Surrogate-model predictions

1. m-HfO2, silver–carbon complex (Ag_Hf–C_O): ML-estimated DFT-HSE06 (remark: shallow levels aren't counted) (+4/+3) level relative to the valence band maximum 1.25 eV
2. beta-Ga2O3, arsenic–magnesium complex (As_O–Mg_Ga): ML-DFT-HSE06 (remark: shallow levels aren't counted) (+4/+2) level relative to the valence band maximum 1.53 eV
3. CuAu-I ordered In0.5Ga0.5As (space group No. 115), manganese–strontium complex (Mn_In–Sr_Ga), ordered alloy: ML-predicted DFT-HSE06 (remark: shallow levels aren't counted) (0/−1) level relative to the valence band maximum 0.16 eV
4. argutite (GeO2), scandium–silicon complex (Sc_Ge–Si_Ge): surrogate DFT-HSE06 (remark: shallow levels aren't counted) (0/−1) level relative to the valence band maximum 0.64 eV
5. ceria (CeO2) (space group Fm-3m), In on Ce's site next to Ta on Ce's site: ML-DFT-HSE06 (remark: shallow levels aren't counted) (0/−1) level relative to the valence band maximum 3.36 eV
6. wurtzite AlN (space group P63mc), Ba on Al's site next to interstitial N: surrogate DFT-HSE06 (remark: shallow levels aren't counted) (0/−1) level relative to the valence band maximum 2.89 eV
7. alpha-Al2O3 (space group R-3c), As on O's site next to interstitial Na: surrogate DFT-HSE06 (remark: shallow levels aren't counted) (+2/+1) level relative to the valence band maximum 2.32 eV
8. GaN, tin–carbon complex (Sn_Ga–C_i): estimated DFT-HSE06 (remark: shallow levels aren't counted) (0/−1) level relative to the valence band maximum 3.2 eV
9. InGaZnO4 (space group P2/m), La on In's site next to interstitial Mn, an ordered alloy: ML-DFT-HSE06 (remark: shallow levels aren't counted) (+2/+1) level relative to the valence band maximum 2.16 eV
10. monoclinic O2Zr (space group No. 14), carbon–carbon complex (C_O–C_Zr): ML-predicted DFT-HSE06 (remark: shallow levels aren't counted) (+4/+2) level relative to the valence band maximum 2.72 eV
11. MgO, iodine–sodium complex (I_O–Na_Mg): surrogate DFT-HSE06 (remark: shallow levels aren't counted) (+3/+2) level relative to the valence band maximum 0.12 eV
12. 4H-CSi (space group No. 186), selenium–titanium complex (Se_Si–Ti_C): ML-predicted DFT-HSE06 (remark: shallow levels aren't counted) (0/−1) level relative to the valence band maximum 2.88 eV
13. hexagonal BN, magnesium–vacancy complex (Mg_B–Vac_N): ML-estimated DFT-HSE06 (remark: shallow levels aren't counted) (0/−1) level relative to the valence band maximum 4.35 eV
14. anatase O2Ti, scandium–lithium complex (Sc_Ti–Li_i): ML-DFT-HSE06 (remark: shallow levels aren't counted) (+1/0) level relative to the valence band maximum 0.76 eV
15. zircon-type HfO4Si, sulfur–nitrogen complex (S_O–N_i): ML-predicted DFT-HSE06 (remark: shallow levels aren't counted) (+4/+3) level relative to the valence band maximum 0.27 eV
16. molybdenite (MoS2) (space group No. 194), cobalt–nickel complex (Co_i–Ni_i): surrogate DFT-HSE06 (remark: shallow levels aren't counted) (+2/+1) level relative to the valence band maximum 0.29 eV
17. Cu2O (space group Pn-3m), Ti on Cu's site next to interstitial K: ML-predicted DFT-HSE06 (remark: shallow levels aren't counted) (+2/+1) level relative to the valence band maximum 1.19 eV
18. A-type La2O3, iron–nitrogen complex (Fe_i–N_i): ML-estimated DFT-HSE06 (remark: shallow levels aren't counted) (−1/−3) level relative to the valence band maximum 5.18 eV
19. Si, nitrogen–iron complex (N_Si–Fe_i): ML-DFT-HSE06 (remark: shallow levels aren't counted) (+1/0) level relative to the valence band maximum 0.44 eV
20. rhombohedral AlLaO3 (space group No. 167), sodium–sodium complex (Na_Al–Na_La): surrogate DFT-HSE06 (remark: shallow levels aren't counted) (+2/+1) level relative to the valence band maximum 0.12 eV
21. OZn, molybdenum–chlorine complex (Mo_Zn–Cl_i): estimated DFT-HSE06 (remark: shallow levels aren't counted) (+2/+1) level relative to the valence band maximum 2.04 eV
22. β-N4Si3 (space group No. 176), vacancy–manganese complex (Vac_Si–Mn_i): estimated DFT-HSE06 (remark: shallow levels aren't counted) (0/−1) level relative to the valence band maximum 2.54 eV
23. tetragonal SrTiO3 (space group I4/mcm), Ga on Sr's site next to In on Sr's site: estimated DFT-HSE06 (remark: shallow levels aren't counted) (0/−1) level relative to the valence band maximum 3.36 eV
24. wurtzite BeO (space group No. 186), magnesium–nitrogen complex (Mg_Be–N_i): ML-predicted DFT-HSE06 (remark: shallow levels aren't counted) (+2/+1) level relative to the valence band maximum 1.21 eV
25. α-quartz O2Si (space group No. 154), nitrogen–vacancy complex (N_O–Vac_Si): ML-DFT-HSE06 (remark: shallow levels aren't counted) (+1/0) level relative to the valence band maximum 2.85 eV
26. bixbyite O3Sc2, chlorine–chlorine complex (Cl_O–Cl_O): estimated DFT-HSE06 (remark: shallow levels aren't counted) (+2/0) level relative to the valence band maximum 4.95 eV
27. monoclinic ordered Hf0.5Zr0.5O2 (space group No. 7), vacancy–lithium complex (Vac_Hf–Li_i), ordered alloy: ML-predicted DFT-HSE06 (remark: shallow levels aren't counted) (0/−1) level relative to the valence band maximum 1.5 eV
28. CdTe, molybdenum–titanium complex (Mo_Cd–Ti_Cd): ML-predicted DFT-HSE06 (remark: shallow levels aren't counted) (+1/0) level relative to the valence band maximum 0.83 eV
29. Ge, tin substitutional neighboring a vanadium substitutional: ML-DFT-HSE06 (remark: shallow levels aren't counted) (+1/−1) level relative to the valence band maximum 0.46 eV
30. SeZn, phosphorus–silicon complex (P_Se–Si_Zn): ML-predicted DFT-HSE06 (remark: shallow levels aren't counted) (+1/−1) level relative to the valence band maximum 2.42 eV